Machine-learning estimates, not calculations

{"compound": "c-In2O3", "system": "S_O-V_In complex", "method": "estimated HSE06", "binding energy (positive if they attract) (S_O(+2) + v_In(+1) → S_O–v_In(+3)) [eV]": 5.54}
{"compound": "cuprite (Cu2O)", "system": "1NN complex of Cl occupying one O site with Cl substituting for O", "method": "ML-estimated HSE06", "complex binding energy with E_F at the valence band's top [eV]": -0.41}
{"compound": "InGaZnO4", "space_group": "P2/m", "system": "complex of a single Hf atom replacing In and substitutional Sr on the Zn site at nearest-neighbour separation, an ordered alloy", "method": "estimated HSE06", "binding energy in the neutral charge state [eV]": 0.15}
{"compound": "bixbyite Sc2O3", "system": "complex of substitutional Zr on the Sc sublattice and an extra, interstitial Ni atom", "method": "ML-predicted HSE06", "energy gain upon Zr_Sc(-1) + Ni_i(0) → Zr_Sc–Ni_i(-1) [eV]": 0.67}
{"compound": "h-BN", "system": "C on the N sublattice adjacent to Re substituting for B", "method": "estimated HSE06", "remark": "shallow levels aren't counted", "transition level above valence band (+2/+1) [eV]": 0.14}
{"compound": "4H-SiC", "space_group": "P63mc", "system": "sulfur in place of one carbon atom beside fluorine replacing a carbon atom", "method": "surrogate HSE06", "binding energy (positive if they attract) (F_C(-1) + S_C(0) → F_C–S_C(-1)) [eV]": 1.66}
{"compound": "baddeleyite-type HfO2", "system": "extra, interstitial O atom beside P substituting for O", "method": "surrogate HSE06", "binding energy (positive if they attract) (Fermi level at the conduction band's bottom) [eV]": 0.08}
{"compound": "α-Al2O3", "system": "vacancy left by a missing O atom next to substitutional Lu on the Al site", "method": "ML-estimated HSE06", "E_B (neutral) [eV]": 0.7}
{"compound": "alpha-quartz SiO2", "space_group": "P3221", "system": "N on O's site next to interstitial O", "method": "ML-predicted HSE06", "binding energy with pair and constituents neutral [eV]": 2.02}
{"compound": "GaAs", "system": "interstitial W atoms in the +2 charge state, zinc-blende", "method": "ML-predicted r2SCAN", "long-range migration barrier [eV]": 1.3}
{"compound": "SiGe, ordered as zinc blende (the real alloy is random)", "system": "Re-on-Si substitution with As at a site normally held by Si as its nearest neighbour", "method": "surrogate HSE06", "binding energy (positive if they attract) (As_Si(+1) + Re_Si(-1) → As_Si–Re_Si(0)) [eV]": 0.38}
{"compound": "monoclinic ZrO2", "space_group": "P21/c", "system": "1NN complex of S at a site normally held by O with one La atom in place of a host Zr atom", "method": "surrogate HSE06", "remark": "shallow levels aren't counted", "+5/+3 level, VBM-referenced [eV]": 1.16}
{"compound": "wurtzite AlN", "system": "nearest-neighbour configuration of the H_i defect and the Sn-on-Al substitution", "method": "surrogate HSE06", "binding energy of the pair in charge state +2 [eV]": -0.52}
{"compound": "silicon", "system": "substitutional S on the Si site and the Cr interstitial on neighbouring sites", "method": "ML-estimated HSE06", "energy released by the reaction S_Si(0) + Cr_i(0) → S_Si–Cr_i(0) [eV]": 1.4}
{"compound": "ZnS", "system": "Te_S–V_S pair in charge state -2, zinc-blende", "method": "surrogate r2SCAN", "migration barrier [eV]": 3.08}
{"compound": "wurtzite GaN", "system": "F on N's site next to interstitial Ga", "method": "ML-predicted HSE06", "pair binding energy for a Fermi level at the valence band's top [eV]": -2.47}